Output of a DFT surrogate for materials that may not exist (not simulated directly)

ML-r²SCAN run on orthorhombic Ba₆Sn₅Ga in Cmmm finished: estimated electronic band gap = 0.0 eV
ML-r2SCAN+rVV10 with HSE06 band edges run on Cu(001) on a LiTaO₃(11−20) (lithium niobate type) substrate finished: φ_Bn = 1.3 eV
ML-RPBE run on (0 1 0) triclinic AlRhZrO₅ surface in P-1 finished: ΔE_H (RPBE) = -0.3 eV
ML-r²SCAN run on monoclinic magnesium selenate in P2/c finished: m_e* = 0.5 m_e
ML-r²SCAN run on melt-quenched amorphous Co₀.₅Au₀.₃₇P₀.₁₃ (remark: a learned potential made the glass) finished: mass per unit volume = 12.4 g/cm³
ML-HSE06+SOC run on interface of In₀.₅Al₀.₅P with Si₀.₄₃₇₅Ge₀.₄₆₈₇₅Sn₀.₀₉₃₇₅ grown on GaAs(001) (remark: this method failed a lab check) finished: valence-band offset (In₀.₅Al₀.₅P minus Si₀.₄₃₇₅Ge₀.₄₆₈₇₅Sn₀.₀₉₃₇₅) = -1.1 eV
ML-HSE06+SOC run on interface of AlAs with In₀.₃₁₂₅Ga₀.₆₈₇₅As₀.₃₁₂₅Sb₀.₆₈₇₅ grown on GaSb(001) (remark: this method failed a lab check) finished: conduction-band offset (In₀.₃₁₂₅Ga₀.₆₈₇₅As₀.₃₁₂₅Sb₀.₆₈₇₅ minus AlAs) = -0.2 eV
ML-r²SCAN run on (11-20) rhombohedral Sr₄PdO₆ surface in R-3c finished: ionization potential = 3.5 eV